Estimates, from a fitted model

Parameter used for Ca0.94Y0.06 — ML-estimated specific electrical resistance: 16.3 μΩ cm